Properties predicted by machine learning for possibly hypothetical materials (not first-principles results):

[ML-r2SCAN with HSE06 band edges] Cu2ZnSiSe4 (space group Pmn21), Zn on Cu's site, in the growth that favours it most (remark: further charges may be stable): midgap formation energy = 0.8 eV
[an ML model of the study of a defect (r2SCAN, against HSE06's band edges, with one trapped carrier's self-interaction removed)] hexagonal GeC (germanium carbide) (space group No. 186), Pt interstitial (Pt(i)) (remark: further charges may be stable): mid-gap defect formation energy in the most favourable chemical-potential limit = 7.6 eV
[an ML model of the study of a defect (r2SCAN, against HSE06's band edges)] tetragonal AlGeNdO6Sr (space group No. 84), H interstitial (H(i)) (remark: further charges may be stable): mid-gap defect formation energy in the most favourable chemical-potential limit = 1.6 eV
[ML-r2SCAN with HSE06 band edges] MgZr2TeO8 (space group Cmmm), S on Te's site, in the growth that favours it most (remark: further charges may be stable): midgap formation energy = 2.9 eV
[ML-r2SCAN with HSE06 band edges] rhombohedral BaHfS3 (barium hafnium sulfide) (space group No. 167), S vacancy (V(S)), in the growth limit that most favours this defect (remark: further charges may be stable): midgap formation energy = -0.8 eV
[ML-r2SCAN+rVV10 with HSE06 band edges] rhombohedral CdIn4P4Se (space group No. 160), Fe dopant on an In site (Fe(In)), in the growth limit that most favours this defect (remark: further charges may be stable): midgap formation energy = 1.4 eV
[ML-r2SCAN with HSE06 band edges] orthorhombic aluminum molybdate, In dopant on an Al site (In(Al)), in the growth limit that most favours this defect (remark: further charges may be stable): midgap formation energy = 0.4 eV
[ML-r2SCAN+rVV10 with HSE06 band edges] orthorhombic GeP2 (germanium diphosphide) (space group No. 55), Se dopant on a P site (Se(P)), in the growth limit that most favours this defect (remark: further charges may be stable): midgap formation energy = 0.7 eV
[ML-r2SCAN+rVV10 with HSE06 band edges] Mg2ZnTe3 (space group Cc), F on Te's site, in the growth that favours it most (remark: further charges may be stable): midgap formation energy = 1.9 eV
[ML-r2SCAN with HSE06 band edges] monoclinic CaHf2MgO6 (space group No. 15), Mg vacancy (V(Mg)), in the growth limit that most favours this defect (remark: further charges may be stable): midgap formation energy = 1.4 eV
[ML-r2SCAN with HSE06 band edges] monoclinic CdCu2SSe3Sn (space group No. 8), Sr dopant on a Cd site (Sr(Cd)), in the growth limit that most favours this defect (remark: further charges may be stable): midgap formation energy = 1.3 eV
[an ML model of the study of a defect (r2SCAN+rVV10, against HSE06's band edges)] K6Pd3Br4Cl8 (space group Amm2), F on Cl's site (remark: further charges may be stable): mid-gap defect formation energy in the most favourable chemical-potential limit = 0.7 eV
[ML-r2SCAN with HSE06 band edges] monoclinic Ga8Gd7LaO24 (space group No. 8), Gd on the Ga site (Gd(Ga)), in the growth limit that most favours this defect (remark: further charges may be stable): midgap formation energy = 1.6 eV
[ML-r2SCAN with HSE06 band edges] hexagonal AlN (aluminum nitride) (space group No. 186), Zr dopant on an Al site (Zr(Al)), in the growth limit that most favours this defect (remark: further charges may be stable): midgap formation energy = 1.5 eV
[ML-r2SCAN+rVV10 with HSE06 band edges] InSb (space group F-43m), Sb on In's site, in the growth that favours it most (remark: further charges may be stable): midgap formation energy = 1.0 eV
[an ML model of the study of a defect (r2SCAN+rVV10, against HSE06's band edges)] CuGaTe2 (space group I-42d), N on Te's site (remark: further charges may be stable): mid-gap defect formation energy in the most favourable chemical-potential limit = 2.0 eV
[ML-r2SCAN+rVV10 with HSE06 band edges] tetragonal Ag3CuS2 (space group No. 141), Ag vacancy (V(Ag)), in the growth limit that most favours this defect (remark: further charges may be stable): midgap formation energy = 0.2 eV
[ML-r2SCAN+rVV10 with HSE06 band edges] CsTbS2 (space group R-3m), Te on S's site, in the growth that favours it most (remark: further charges may be stable): midgap formation energy = 0.7 eV
[ML-r2SCAN with HSE06 band edges] orthorhombic ordered Mg0.25Zn0.75O (space group No. 31), Al dopant on a Mg site (Al(Mg)), in the growth limit that most favours this defect (remark: further charges may be stable): midgap formation energy = -1.1 eV
[ML-r2SCAN with HSE06 band edges] tetragonal Ag2MgS4Sn (space group No. 82), Al dopant on a Mg site (Al(Mg)), in the growth limit that most favours this defect (remark: further charges may be stable): midgap formation energy = 0.2 eV
[an ML model of the study of a defect (r2SCAN, against HSE06's band edges)] cubic N (nitrogen) (space group No. 227), substitutional O atom (O(N)) (remark: further charges may be stable): mid-gap defect formation energy in the most favourable chemical-potential limit = 3.0 eV
[ML-r2SCAN+rVV10 with HSE06 band edges] cubic BaSe (barium selenide) (space group No. 225), Ba vacancy (V(Ba)), in the growth limit that most favours this defect (remark: further charges may be stable): midgap formation energy = 1.5 eV
[ML-r2SCAN with HSE06 band edges] CuFeO2 (space group R-3m), Mn on Fe's site, in the growth that favours it most (remark: further charges may be stable): midgap formation energy = 0.4 eV
[ML-r2SCAN+rVV10 with HSE06 band edges] CdSb2Se2S2 (space group Pnma), Sb vacancy, in the growth that favours it most (remark: further charges may be stable): midgap formation energy = 1.0 eV
[ML-r2SCAN with HSE06 band edges] Sc2S3 (space group P-1), Al on Sc's site, in the growth that favours it most (remark: further charges may be stable): midgap formation energy = 0.4 eV
[ML-r2SCAN with HSE06 band edges] RhSnS (space group P21/c), P on S's site, in the growth that favours it most (remark: further charges may be stable): midgap formation energy = 1.0 eV
[ML-r2SCAN+rVV10 with HSE06 band edges] tetragonal ordered Mg0.2Zn0.8Te (space group No. 119), Mg on the Zn site (Mg(Zn)), in the growth limit that most favours this defect (remark: further charges may be stable): midgap formation energy = 0.0 eV
[ML-r2SCAN with HSE06 band edges] orthorhombic O8Y4Zr (space group No. 62), Cl dopant on an O site (Cl(O)), in the growth limit that most favours this defect (remark: further charges may be stable): midgap formation energy = 0.3 eV
[ML-r2SCAN with HSE06 band edges] cubic BiRhS (space group No. 198), F dopant on a S site (F(S)), in the growth limit that most favours this defect (remark: further charges may be stable): midgap formation energy = 1.3 eV
[ML-r2SCAN with HSE06 band edges] cubic Rb3VO4 (rubidium orthovanadate) (space group No. 198), Rb vacancy (Vac(Rb)), in the growth limit that most favours this defect (remark: further charges may be stable): midgap formation energy = 0.1 eV
[ML-r2SCAN+rVV10 with HSE06 band edges] cubic Li3Te4V (space group No. 215), Li vacancy (Vac(Li)), in the growth limit that most favours this defect (remark: further charges may be stable): midgap formation energy = 0.6 eV
[ML-r2SCAN with HSE06 band edges] rhombohedral CaSnO3 (calcium tin oxide) (space group No. 148), Pd interstitial (Pd(i)), in the growth limit that most favours this defect (remark: further charges may be stable): midgap formation energy = 2.8 eV